Predictions of a model fitted to DFT for materials that may not exist (not simulated directly).

NaAsTe2 (C2/c) / ML-r2SCAN+rVV10 / hole eff. mass: 0.70 m_e
AlMoS7V (Pnma) / ML-DFT-r2SCAN / hole eff. mass: 1.96 m_e